Compound, Symmetry, Method, Result
Cs2NaLaF6, Fm-3m, ML-HSE06 hybrid DFT, electronic permittivity 2.18
triclinic SrY2P4O14, "P-1, triclinic", ML-HSE06 hybrid DFT, electronic permittivity 2.64
cubic C14H24Br12MnN8Nb6, "Fm-3m, cubic", ML-HSE06 hybrid DFT, electronic permittivity 3.53
monoclinic CrNaS3F, "P21/m, monoclinic", ML-r2SCAN meta-GGA, electronic permittivity by r2SCAN 6.30
SnMoS4, P-3, ML-HSE06 hybrid DFT, electronic permittivity 9.4
LaBiCr2O6, Pmn21, "ML-HSE06, on the structure from r²SCAN", electronic permittivity in HSE06 5.73
orthorhombic TmAsO4, "Cmcm, orthorhombic", ML-r2SCAN meta-GGA, electronic permittivity by r2SCAN 3.23
monoclinic Al4GeO8, "P21, monoclinic", ML-HSE06 hybrid DFT, electronic permittivity 2.87
monoclinic Zn2CdAsI3, "Pm, monoclinic", ML-r2SCAN meta-GGA, electronic permittivity by r2SCAN 5.53
triclinic WO7N2, "P-1, triclinic", ML-HSE06 hybrid DFT, electronic permittivity 2.98
Ag2Be2F7, C2/m, ML-HSE06 hybrid DFT, electronic permittivity 3.46
Na2CrH2F8, C2/m, ML-HSE06 hybrid DFT, electronic permittivity 2.07
rhombohedral SrCoSe2O8, "R-3, rhombohedral", ML-r²SCAN+U and HSE06, electronic permittivity 3.17
AgCoO3, P-1, ML-r²SCAN+U and HSE06, electronic permittivity 11.3
monoclinic Bi2ErO4F, "C2/c, monoclinic", ML-HSE06 hybrid DFT, electronic permittivity 4.56
K2Cd2TeO6, C2/m, ML-r²SCAN and HSE06, electronic permittivity 3.13
orthorhombic Sc2Ba2Te5, "Immm, orthorhombic", ML-HSEsol, electronic permittivity 7.87
KMn2O(HAsO4)(AsO4), P21/m, ML-r²SCAN+U and HSE06, electronic permittivity 3.33
monoclinic NaCuO2 (sodium cuprate(III)), "C2/m, monoclinic", ML-HSE06 hybrid DFT, electronic permittivity 4.32
tetragonal In4MgCdSe4S4, "P-4, tetragonal", ML-r2SCAN meta-GGA, electronic permittivity by r2SCAN 5.78
triclinic Zr3La4O12, "P-1, triclinic", ML-r²SCAN and HSE06, electronic permittivity 4.07
Ca4Ta6O19, I23, ML-HSE06 hybrid DFT, electronic permittivity 3.80
orthorhombic V2SnO5, "Pmmn, orthorhombic", ML-r²SCAN+U and HSE06, electronic permittivity 4.50
LaAlIn2B4O12, Imm2, ML-r2SCAN meta-GGA, electronic permittivity by r2SCAN 3.42